# ML estimates for materials that may not exist (not calculations)

Calculations on amorphous SiO2/HfO2 with an oxide layer of 75% Ge and 25% Sc with ML-DFT (r2SCAN) (remark: a learned potential made the glass; this method failed a lab check; the HfO2 is largely crystalline) yield a threshold shift of -0.074 V.

With ML-r2SCAN+rVV10 with HSE06 band edges, we obtain for a selenium interstitial (Seᵢ) in tungsten selenide WSe₂ in R3m (in the growth regime where the defect forms most readily) (remark: further charges may be stable) a formation energy with Fermi level in mid gap of 3.79 eV.